Surrogate-model predictions for materials that may not exist (not simulated directly)

AgSn$_{3}$Ti$_{5}$ (No. 229) was studied in ML-DFT (r2SCAN), where its Drude plasma frequency equals 2.12 eV.